Surrogate-model predictions

According to ML-estimated DFT-HSE06, a Sr_Si-Sn_Si pair in β-trisilicon tetranitride (remark: shallow levels aren't counted) has a transition level above valence band (-1/-2) of 2.27 eV.

According to ML-DFT-HSE06, an O_N-La_Al pair in aluminium nitride (remark: shallow levels aren't counted) has a transition level above valence band (+1/-1) of 4.9 eV.

According to ML-estimated DFT-HSE06, a La_Zr-B_Zr pair in hafnium zirconate [#7] (ordered arrangement of the alloy atoms) (remark: shallow levels aren't counted) has a transition level above valence band (-2/-4) of 5.54 eV.

At the ML-estimated DFT-HSE06 level, a Mn_i-C_Si pair in 4H-carborundum (remark: shallow levels aren't counted) shows a transition level above valence band (+3/+2) of 0.31 eV.